# Properties predicted by machine learning for real and hypothetical materials

ML-DFT (r2SCAN) run on Mn4Cu3Al(100) (#229) finished: surface energy = 1.77 J/m2
ML-r2SCAN+U run on Ca2GeVO6 (#14) finished: valence-band hole effective mass = 7.5 m_e
ML-DFT (r2SCAN) run on dinickel boride/InGaP2(001) metal-semiconductor junction finished: areal energy density of the interface = 0.96 J/m2
ML-r2SCAN+rVV10 with HSE06 band edges run on tantalum nitride (100)/single-layer MoSi2N4 (remark: this method failed a lab check) finished: Schottky barrier to the conduction band = -0.15 eV